Approximate values from a learned model for possibly hypothetical materials (not calculations)

Within ML-r²SCAN+U+rVV10, monoclinic Na3PuI6 [C2] is found to have a conduction-band effective mass of 35 m_e.